Formula, Space group, System, Functional, Defect formation energy [eV]
LiFeO2, P41212, "neutral Li vacancy, Li-rich", ML-r²SCAN+U, 4.89
triclinic NaCu2GeMo2O8, P-1, "neutral vacancy on the copper sublattice (VCu), under copper-rich conditions", ML-r²SCAN+U, 0.27
monoclinic Fe3SiNi6, C2/m, "neutral vacancy on the iron sublattice (VFe), under iron-rich conditions", ML-r2SCAN meta-GGA, 1.45
monoclinic Mg2CuGa6, C2/m, "neutral vacancy on the magnesium sublattice (VMg), under magnesium-rich conditions", ML-r2SCAN meta-GGA, 0.58
ScVO4, P2/c, "neutral O vacancy, O-rich", ML-r2SCAN meta-GGA, 3.25
tetragonal Zn5Cr5Ir6, P4_2/mnm, "neutral vacancy on the iridium sublattice (VIr), under iridium-rich conditions", ML-r2SCAN meta-GGA, 1.50
hexagonal BaW2, P6_3/mmc, "neutral vacancy on the tungsten sublattice (VW), under tungsten-rich conditions", ML-r2SCAN meta-GGA, 1.43
orthorhombic KC6F5, Cmcm, "neutral vacancy on the potassium sublattice (VK), under potassium-rich conditions", ML-r²SCAN+rVV10, 5.21
RhPd4, I4/mmm, "neutral Rh vacancy, Rh-rich", ML-r2SCAN meta-GGA, 1.15
tetragonal MgPdPt2, P4/mmm, "neutral vacancy on the palladium sublattice (VPd), under palladium-rich conditions", ML-r2SCAN meta-GGA, 1.24
tetragonal Cu2MgSnTe4, I-42m, "neutral vacancy on the tin sublattice (VSn), under tin-rich conditions", ML-r2SCAN meta-GGA, 2.30
orthorhombic Ta2NiPt3, Pmm2, "neutral vacancy on the nickel sublattice (VNi), under nickel-rich conditions", ML-r2SCAN meta-GGA, 1.61
orthorhombic Al5Si, Cmmm, "neutral vacancy on the silicon sublattice (VSi), under silicon-rich conditions", ML-r2SCAN meta-GGA, 0.30
Sn5Ta4Mn, P4/mmm, "neutral Mn vacancy, Mn-rich", ML-r2SCAN meta-GGA, 0.49
monoclinic Nb2Te2S, P2_1/m, "neutral vacancy on the tellurium sublattice (VTe), under tellurium-rich conditions", ML-r2SCAN meta-GGA, 2.39
Al2PtIn, F-43m, "neutral Pt vacancy, Pt-rich", ML-r2SCAN meta-GGA, 2.72
tetragonal gold, I4/mmm, "neutral vacancy (VAu), under gold-rich conditions", ML-r2SCAN meta-GGA, 0.46
rhombohedral NiTh(ScO3)2, R-3, "neutral vacancy on the oxygen sublattice (VO), under oxygen-rich conditions", ML-r²SCAN+U, 6.47
NbRu, P4/mmm, "neutral Nb vacancy, Nb-rich", ML-r2SCAN meta-GGA, 1.52
monoclinic Hf2ZrO6, C2/m, "neutral vacancy on the oxygen sublattice (VO), under oxygen-rich conditions", ML-r2SCAN meta-GGA, 6.66
monoclinic ordered Y3Mg1.5Zn0.5, P2_1/m, "neutral vacancy on the zinc sublattice (VZn), under zinc-rich conditions", ML-r2SCAN meta-GGA, 1.55
orthorhombic BaCoAl4, Pmma, "neutral vacancy on the cobalt sublattice (VCo), under cobalt-rich conditions", ML-r2SCAN meta-GGA, 1.72
orthorhombic Y2Ni9In, Cmmm, "neutral vacancy on the indium sublattice (VIn), under indium-rich conditions", ML-r2SCAN meta-GGA, 2.29
monoclinic HfCuSi, Cm, "neutral vacancy on the silicon sublattice (VSi), under silicon-rich conditions", ML-r2SCAN meta-GGA, 2.89
tetragonal MgOs2O6, P4_2/mnm, "neutral vacancy on the oxygen sublattice (VO), under oxygen-rich conditions", ML-r²SCAN+U, 3.98
tetragonal FeNi2PtN, P4/mmm, "neutral vacancy on the iron sublattice (VFe), under iron-rich conditions", ML-r2SCAN meta-GGA, 1.15
tetragonal Mg2CoO4, P4_122, "neutral vacancy on the oxygen sublattice (VO), under oxygen-rich conditions", ML-r²SCAN+U, 2.82
rhombohedral Mg3In2Se6, R3, "neutral vacancy on the selenium sublattice (VSe), under selenium-rich conditions", ML-r²SCAN+rVV10, 2.16
tetragonal Zr6V3Pd5Pt, I4/mmm, "neutral vacancy on the vanadium sublattice (v_V), under vanadium-rich conditions", ML-r2SCAN meta-GGA, 1.66
Mg12Pt9In4, F-43m, "neutral Pt vacancy, Pt-rich", ML-r2SCAN meta-GGA, 0.25
triclinic ordered SnSe0.75S0.25, P-1, "neutral vacancy on the tin sublattice (VSn), under tin-rich conditions", ML-r²SCAN+rVV10, 1.60
monoclinic MnAl10Co3Si2Ni4, Pm, "neutral vacancy on the silicon sublattice (VSi), under silicon-rich conditions", ML-r2SCAN meta-GGA, 1.39